NbNiSe₂ (Pmna)
functional: ML-r2SCAN+rVV10
atomization energy per atom: 5.1 eV/atom

C24H27NBr6 (P1)
functional: ML-r2SCAN+rVV10
atomization energy per atom: 4.6 eV/atom